Surrogate-model predictions

Crystal & Symmetry & Case & Theory & Remark & Result \\
\hline
IGZO & P2/m & Br–Mg complex (Br_O–Mg_In), compositionally ordered alloy & ML-estimated DFT-HSE06 & shallow levels aren't counted & (3+/2+) defect level below the bottom of the conduction band 2.9 eV \\
ferroelectric orthorhombic hafnia & - & Ni–vacancy complex (Ni_Hf–V_O) & ML-predicted DFT-HSE06 & shallow levels aren't counted & (2−/3−) defect level below the bottom of the conduction band 1.08 eV \\
cubic scandia & - & C–Mg complex (C_O–Mg_Sc) & ML-estimated DFT-HSE06 & shallow levels aren't counted & (−/2−) defect level below the bottom of the conduction band 1.88 eV \\
β-Ga2O3 & C2/m & Nb on Ga's site next to P on Ga's site & ML-estimated DFT-HSE06 & shallow levels aren't counted & (3+/2+) defect level below the bottom of the conduction band 1.25 eV \\
A-type lanthana & - & N–Nb complex (N_O–Nb_La) & ML-predicted DFT-HSE06 & shallow levels aren't counted & donor ionization energy (+/0) 1.41 eV \\
4H-silicon carbide & - & La–Zn complex (La_C–Zn_Si) & surrogate DFT-HSE06 & shallow levels aren't counted & donor ionization energy (+/0) 1.89 eV \\
silicon-I & - & Co–Co complex (Co_i–Co_i) & ML-DFT-HSE06 & shallow levels aren't counted & (2+/+) defect level below the bottom of the conduction band 0.5 eV \\
α-quartz silica & - & Cu–K complex (Cu_i–K_i) & ML-estimated DFT-HSE06 & shallow levels aren't counted & (3+/2+) defect level below the bottom of the conduction band 6.84 eV \\
monoclinic ZrO2 & P21/c & vacancy of O next to interstitial Cu & ML-predicted DFT-HSE06 & shallow levels aren't counted & donor ionization energy (+/0) 0.59 eV \\
rutile tin dioxide & P42/mnm & Ag–As complex (Ag_Sn–As_Sn) & ML-DFT-HSE06 & shallow levels aren't counted & donor ionization energy (+/0) 2.2 eV \\
theta-aluminum oxide & - & Hf–Mn complex (Hf_Al–Mn_i) & ML-predicted DFT-HSE06 & shallow levels aren't counted & (0/−) defect level below the bottom of the conduction band 0.86 eV \\
zinc blende ZnS & - & Hf–Ta complex (Hf_Zn–Ta_Zn) & ML-predicted DFT-HSE06 & shallow levels aren't counted & donor ionization energy (+/0) 0.62 eV \\
MgO & Fm-3m & Ag on Mg's site next to Sr on Mg's site & ML-predicted DFT-HSE06 & shallow levels aren't counted & donor ionization energy (+/0) 5.78 eV \\
alpha-germanium & - & As–Se complex (As_Ge–Se_Ge) & ML-estimated DFT-HSE06 & shallow levels aren't counted & (2+/+) defect level below the bottom of the conduction band 0.51 eV \\
hexagonal boron nitride & - & S–Se complex (S_N–Se_N) & ML-estimated DFT-HSE06 & shallow levels aren't counted & (2+/+) defect level below the bottom of the conduction band 1.86 eV \\
2H-tungsten diselenide & P63/mmc & Al–C complex (Al_W–C_Se) & estimated DFT-HSE06 & shallow levels aren't counted & (2−/3−) defect level below the bottom of the conduction band 0.48 eV \\
2H-molybdenum disulphide & P63/mmc & Ti–Ni complex (Ti_Mo–Ni_i) & ML-estimated DFT-HSE06 & shallow levels aren't counted & (0/−) defect level below the bottom of the conduction band 1.1 eV \\
α-gallium nitride & - & In–O complex (In_Ga–O_i) & ML-predicted DFT-HSE06 & shallow levels aren't counted & donor ionization energy (+/0) 2.82 eV \\